Neural-network predictions for known or invented materials

Calculations on Ca₃Ta₄Mn₆AlB₂₈ (P3̄m1, No. 164) with ML-r2SCAN yield a modulus of elasticity in shear of 185 GPa. Calculations on cubic SrTe(100) deposited on BaY₂S₄(001) (Pnma), lattice match 3 with ML-r2SCAN+rVV10 with HSE06 band edges yield a valence band discontinuity ΔEv (positive if higher in SrTe) of 1.27 eV. With an ML model of a learned potential, we obtain for a-Si₁₂Sb₂₁Te₃₄Se₃₃ (at.%) a ρ of 4.82 g/cm³. With an ML model of the study of a defect (r2SCAN, against HSE06's band edges), we obtain for a H interstitial defect (Hᵢ) in Sm₃Cu₃Sb₄ (I4̄3d, No. 220) (remark: further charges may be stable) a ΔEf of the defect at midgap under optimal growth conditions for its formation of 1.47 eV.